Approximate values from a learned model for real and hypothetical materials

Q: What does ML-HSE06 give for amorphous Al77Si16Y7 oxide (remark: a learned potential made the glass)?
A: The predicted bandgap with tail states is 5.40 eV.

Q: What does ML-HSE06 give for a-Si0.65Ta0.26Al0.09O1.932N0.102 (remark: a learned potential made the glass)?
A: The predicted bandgap with tail states is 4.36 eV.

Task: estimate the ML-HSE06 result for a-(Ta2O5)0.51(Ga2O3)0.38(Sc2O3)0.11 (remark: a learned potential made the glass).
Answer: predicted bandgap with tail states 4.78 eV

Task: estimate the ML-r2SCAN result for amorphous Si71Al26V3 oxide (remark: a learned potential made the glass).
Answer: predicted bandgap with tail states 3.85 eV